Surrogate-model predictions for possibly hypothetical materials (not calculations):

LaSc6CuSbO14 [P-1] by ML-r2SCAN shifted to the HSE06 gap => Abbe number 45.4
SrFe2Cl6 [C2/m] by ML-r2SCAN+U shifted to the HSE06 gap => Abbe number 36.8
Sc$_{2}$In$_{4}$O$_{9}$ [C2/m, no. 12] by ML-r2SCAN shifted to the HSE06 gap => Abbe number 28.6
CsCa$_{2}$PaO$_{5}$ [Pna2$_{1}$, no. 33] by ML-r2SCAN shifted to the HSE06 gap => Abbe number 43.0
Ba4CdCuAsO5F7 [P21/c] by ML-r2SCAN shifted to the HSE06 gap => Abbe number 59.2
CuGaP2Cl4 [I4mm] by ML-r2SCAN+rVV10 shifted to the HSE06 gap => Abbe number 16.7
C$_{8}$H$_{10}$Rb$_{2}$N$_{2}$Zn [C2/c, no. 15] by ML-r2SCAN+rVV10 shifted to the HSE06 gap => Abbe number 41.1
Cs$_{2}$Sr(CO$_{3}$)$_{2}$ [R-3m, no. 166] by ML-r2SCAN shifted to the HSE06 gap => Abbe number 63
NaIn$_{2}$F$_{7}$ [Cmmm, no. 65] by ML-r2SCAN shifted to the HSE06 gap => Abbe number 74
Rb$_{4}$U$_{3}$O$_{10}$ [Cmmm, no. 65] by ML-r2SCAN+U shifted to the HSE06 gap => Abbe number 26.9
Mg$_{3}$CdO$_{4}$ [I4/mmm, no. 139] by ML-r2SCAN+U shifted to the HSE06 gap => Abbe number 34.5
C$_{4}$H$_{4}$IF$_{2}$NaO$_{3}$ [C2/c, no. 15] by ML-r2SCAN+rVV10 shifted to the HSE06 gap => Abbe number 40.6
LiAg$_{2}$SbBr$_{6}$ [R3, no. 146] by ML-r2SCAN+rVV10 shifted to the HSE06 gap => Abbe number 11.6
AuIr(SO$_{4}$)$_{2}$ [C2/m, no. 12] by ML-r2SCAN shifted to the HSE06 gap => Abbe number 27.5
Er$_{2}$As$_{4}$O$_{9}$ [P-1, no. 2] by ML-r2SCAN shifted to the HSE06 gap => Abbe number 30.8
NiGeF$_{6}$ [R-3, no. 148] by ML-r2SCAN+U shifted to the HSE06 gap => Abbe number 83
BaSr$_{3}$S$_{4}$ [P6$_{3}$/mmc, no. 194] by ML-r2SCAN+rVV10 shifted to the HSE06 gap => Abbe number 17.7
CaSn$_{2}$Cl$_{6}$ [P4/m, no. 83] by ML-r2SCAN+rVV10 shifted to the HSE06 gap => Abbe number 19.0
C$_{8}$H$_{30}$N$_{4}$O$_{24}$Sc$_{2}$ [P-1, no. 2] by ML-r2SCAN+rVV10 shifted to the HSE06 gap => Abbe number 51.2
LaH(ZrN2) [P21/m] by ML-r2SCAN shifted to the HSE06 gap => Abbe number 10.6
K$_{4}$RbBr$_{5}$ [I4/m, no. 87] by ML-r2SCAN shifted to the HSE06 gap + spin-orbit coupling => Abbe number 38.3
Cs$_{3}$NpF$_{8}$ [I4/mmm, no. 139] by ML-r2SCAN shifted to the HSE06 gap => Abbe number 55.2
KVTeO$_{5}$ [Pmmn, no. 59] by ML-r2SCAN shifted to the HSE06 gap => Abbe number 21.5
Sn$_{16}$H$_{16}$N$_{2}$O$_{5}$Zn [P3m1, no. 156] by ML-r2SCAN+rVV10 shifted to the HSE06 gap => Abbe number 7.0
C$_{9}$I$_{15}$GdO$_{12}$ [Cc, no. 9] by ML-r2SCAN+rVV10 shifted to the HSE06 gap => Abbe number 13.4
Ce$_{2}$CF$_{4}$ [R-3m, no. 166] by ML-r2SCAN+U shifted to the HSE06 gap => Abbe number 8.1
Na$_{3}$TaBi$_{3}$AsW$_{6}$O$_{28}$ [P-1, no. 2] by ML-r2SCAN shifted to the HSE06 gap => Abbe number 17.8
GdY$_{2}$In$_{2}$BiO$_{9}$ [R-3m, no. 166] by ML-r2SCAN shifted to the HSE06 gap => Abbe number 26.5
Se$_{8}$H$_{16}$Cl$_{2}$O$_{2}$Pt [Pm-3m, no. 221] by ML-r2SCAN+rVV10 shifted to the HSE06 gap => Abbe number 9.5
CaNi$_{2}$(VO$_{4}$)$_{2}$ [C2/c, no. 15] by ML-r2SCAN+U shifted to the HSE06 gap => Abbe number 21.3
Fr$_{2}$Na$_{3}$Br$_{5}$ [C2/m, no. 12] by ML-r2SCAN+rVV10 shifted to the HSE06 gap => Abbe number 35.7
Mn$_{3}$CrSn$_{7}$F$_{22}$ [C2/m, no. 12] by ML-r2SCAN+U shifted to the HSE06 gap => Abbe number 27.2